Estimates, from a fitted model

For each compound: ML-estimated Debye temperature θ_D [K]; ML-estimated enthalpy of formation from the elements [eV/atom]; ML-estimated modulus of compression [GPa]; ML-estimated Young's modulus E [gigapascals]; ML-estimated highest optical phonon frequency [cm-1]
Hg0.25Xe0.75: 62, -0.04, 5.3, 5.5, 136
SmCrSO6: 450, -2.51, 104, 132, 1126
SnRu2C: 310, -0.05, 189, 195, 664
SrTa4O6: 420, -2.64, 215, 280, 682
Co5GeP: 420, -0.29, 194, 200, 390
Ti4Fe2As: 440, -0.53, 159, 202, 374
YHf3Si4: 420, -0.85, 138, 220, 423
Ti2AlC0.64N0.36: 710, -0.91, 152, 284, 664
Al3Sc0.8Zr0.2: 550, -0.47, 93, 160, 351
Fe2HgO4: 340, -1.34, 150, 118, 687
Hf2Si5 [P4/mbm, no. 127]: 470, -0.55, 141, 238, 431
LaO8Sc2Sm: 480, -3.35, 159, 185, 807
Sm2Zr1.6Ti0.4O7: 510, -3.76, 171, 229, 784
CuSb2C: 240, 0.38, 68, 75, 673
VB2Rh2: 470, -0.52, 270, 320, 660
LaOBS2: 290, -2.24, 53, 61, 1333